Estimates, from a fitted model

Columns: ML-estimated E_g^dir [eV]; ML-estimated Debye temperature θ_D [kelvin]; ML-estimated static dielectric constant ε_s; ML-estimated melting point [K]; ML-estimated compression modulus [GPa]
PdCs2S2: 2.48, 170, 9.0, 1089, 33
ZnAl0.7Ga1.3O4: 5.54, 610, 9.7, 2024, 200
In0.9Ga0.1N: 1.42, 400, 12.6, 1629, 130
Sm0.7Y0.3N: 1.28, 470, 62, 2575, 160
trigonal NaRb2F3 (P-3m1, trigonal): 9.66, 270, 6.5, 977, 32
IrGe3P3: 1.61, 430, 20.1, 1377, 130
NaCr0.3Ir0.7O2: 2.41, 410, 9.6, 1577, 130
Ge0.2Sn0.8S: 1.37, 220, 29.5, 950, 35
Ge0.3Sn0.7Se: 0.96, 190, 29.3, 905, 36
Co2Os2O7 (Fd-3m): 0.34, 460, 21.3, 1598, 210
PtLi2S3: 2.12, 280, 12.9, 1105, 56
Sn0.9In0.1S: 1.29, 220, 42.3, 971, 33
Fe(GeP)3 (P21): 0.87, 470, 26.6, 1095, 90
La7O12: 5.61, 350, 23.5, 2539, 120
K2TlCl5 (Pnma): 3.65, 160, 8.3, 648, 15
Sm2SiO5: 6.34, 420, 12.8, 2213, 110